Estimates for ideal, clean interfaces

face-centered cubic gold(111) deposited on TiAl3-type NbGa3(101) by ML-predicted r²SCAN+rVV10 => work of separation 2.67 J/m2
tetragonal diplatinum silicide (100) deposited on rhombohedral nickel subsulfide (10-11) by ML-predicted r²SCAN+rVV10 => work of separation 1.84 J/m2
tetragonal hafnium dihydride (112) deposited on ζ-Fe2N-type ditungsten carbide (010) by ML-predicted r²SCAN+rVV10 => work of separation 3.79 J/m2
P-421c Pd4Se(100) on Im-3m Ta(110) by ML-predicted r²SCAN+rVV10 => work of separation 5.06 J/m2
3C-Ag(111) deposited on hexagonal SrP(10-10) by ML-predicted r²SCAN+rVV10 (remark: this method failed a lab check: work of separation) => work of separation 1.34 J/m2
titanium nitride (001)/rutile-structured iridium oxide (110) stack by ML-predicted r²SCAN+rVV10 (remark: this method has passed no lab check, and failed one on pairs that react) => work of separation 3.13 J/m2
tetragonal CuAu(110) deposited on ε-Ni3N(0001) by ML-predicted r²SCAN+rVV10 => work of separation 3.61 J/m2
monoclinic Pt3Si(110) deposited on face-centered cubic palladium(100) by ML-predicted r²SCAN+rVV10 => work of separation 3.61 J/m2
face-centered cubic palladium(111) deposited on trigonal titanium ditelluride (0001) by ML-predicted r²SCAN+rVV10 => work of separation 1.69 J/m2
cubic TbHg(111) deposited on face-centered cubic platinum(100) by ML-predicted r²SCAN+rVV10 => work of separation 4.56 J/m2
β-SiB3(100) deposited on B3 aluminum antimonide (110) by ML-predicted r²SCAN+rVV10 => work of separation 2.13 J/m2
I4/mcm Ta2Si(101) on Im-3m Li(100) by ML-predicted r²SCAN+rVV10 => work of separation 2.22 J/m2
cubic copper(I) iodide (100) deposited on high-temperature barium germanate (001) by ML-predicted r²SCAN+rVV10 => work of separation 0.53 J/m2
orthorhombic silicon diselenide (100) deposited on tetragonal tin dioxide (101) by ML-predicted r²SCAN+rVV10 => work of separation 0.29 J/m2
orthorhombic lanthanum yttrium oxide (110) deposited on orthorhombic silver selenate (001) by ML-predicted r²SCAN+rVV10 => work of separation 1.32 J/m2
CsCl-type YAg(111) deposited on cubic TiRu(100) by ML-predicted r²SCAN+rVV10 => work of separation 3.5 J/m2